Estimates, from a fitted model

Columns: ML-estimated total thermal conductivity [W/(m K)]; ML-estimated bulk modulus [GPa]
Li0.36Mn0.64: 10.8 54
Na₆Nd₂Ti₅O₁₆: 1.49 100
PrZn3As3: 2.23 65
Sr₃Zn₈Se₆S₅: 1.47 54
Sr₅In₂O₆: 1.96 74
Br6Na2Pt (space group Fm-3m): 0.72 16
ZnBi₂S₄: 0.90 37
Ba5Al2Sb6: 0.92 33
BeGeAs₂: 37.1 78
Cs₃Sc₂I₆Cl₃: 0.50 14
CaPtIn2: 30.1 74
Y0.15Sc0.85Sn3: 22.0 63
RbCrSe₂: 1.82 50
HgGeSb₂: 2.40 57
Ga₆PdS₁₁: 2.86 37
Er2S3O9: 2.38 31